AsRb3S4 in P-31m
functional: ML-r2SCAN
max. polar LO freq.: 419 cm^-1

AlO7TaW in P213
functional: ML-r²SCAN+rVV10 and r²SCAN
max. polar LO freq.: 1065 cm^-1

N6P3Sb in P-43m
functional: ML-r2SCAN
max. polar LO freq.: 1281 cm^-1

CsLiSO4 in P21/c
functional: ML-r2SCAN
max. polar LO freq.: 1214 cm^-1

C4K2N4PdS4 in P21/c
functional: ML-r²SCAN and HSE06
max. polar LO freq.: 2276 cm^-1

Ca2GeO(PO4)2 in Cc
functional: ML-r2SCAN
max. polar LO freq.: 1210 cm^-1

As2Ca2Zn in Cmc21
functional: ML-r²SCAN and r²SCAN+rVV10
max. polar LO freq.: 272 cm^-1

O5RaSr2V in I4/mcm
functional: ML-r²SCAN+U and HSE06
max. polar LO freq.: 806 cm^-1

CsScSe2 in R3m
functional: ML-r²SCAN+rVV10 and r²SCAN
max. polar LO freq.: 281 cm^-1

LiMnO2Rb in C2/m
functional: ML-r²SCAN+U and HSE06
max. polar LO freq.: 636 cm^-1

Mg7O16Si4Zn in P-1
functional: ML-r²SCAN+U and HSE06
max. polar LO freq.: 1103 cm^-1

LiCd2InS4 in I-42m
functional: ML-r2SCAN
max. polar LO freq.: 390 cm^-1

Ag2O2Se2SiZn in C2
functional: ML-r²SCAN and r²SCAN+rVV10
max. polar LO freq.: 927 cm^-1

AsCa2OSbSr2 in I4mm
functional: ML-r²SCAN+rVV10 and r²SCAN
max. polar LO freq.: 390 cm^-1

AsCd2Li3Si in P-4m2
functional: ML-r²SCAN and r²SCAN+rVV10
max. polar LO freq.: 385 cm^-1

β-K2SO4-type Cl4Cs2Zn
functional: ML-r2SCAN
max. polar LO freq.: 319 cm^-1

CaCuO6Pb2 in P21/c
functional: ML-r²SCAN and HSE06
max. polar LO freq.: 616 cm^-1

B2Be2CaO13Ti3Tl2 in Pmn21
functional: ML-r2SCAN
max. polar LO freq.: 1318 cm^-1

Ba3InSe4Br in I4/mcm
functional: ML-r²SCAN and r²SCAN+rVV10
max. polar LO freq.: 253 cm^-1

Li4Na2O6U in P3m1
functional: ML-r2SCAN
max. polar LO freq.: 760 cm^-1

HO3PSn in P21/c
functional: ML-r²SCAN+rVV10 and r²SCAN
max. polar LO freq.: 2922 cm^-1

As3Ba2HgPSn2 in P21/m
functional: ML-r²SCAN+rVV10 and r²SCAN
max. polar LO freq.: 329 cm^-1

garnet-type Ge3O12Sr3Y2
functional: ML-r2SCAN
max. polar LO freq.: 772 cm^-1

Lu2O7Ti2 in Fd-3m
functional: ML-r²SCAN+U and HSE06
max. polar LO freq.: 770 cm^-1

Ge2Mg8S5Te5 in P1
functional: ML-r²SCAN+rVV10 and r²SCAN
max. polar LO freq.: 391 cm^-1

O12Sc6U in R-3
functional: ML-r2SCAN
max. polar LO freq.: 758 cm^-1

AgAl(SeO4)2 in P2/c
functional: ML-r2SCAN
max. polar LO freq.: 985 cm^-1

LiSbTe2 in I-42d
functional: ML-r²SCAN+rVV10 and r²SCAN
max. polar LO freq.: 315 cm^-1

K6OSe2 in Cmce
functional: ML-r2SCAN
max. polar LO freq.: 336 cm^-1

As2Ga2S4SnTe2 in P1
functional: ML-r²SCAN+rVV10 and r²SCAN
max. polar LO freq.: 376 cm^-1

As2F12Ge in P-1
functional: ML-r²SCAN+U+rVV10 and HSE06
max. polar LO freq.: 801 cm^-1

ordered BaSe0.75S0.25 in R-3
functional: ML-r²SCAN+rVV10 and r²SCAN
max. polar LO freq.: 218 cm^-1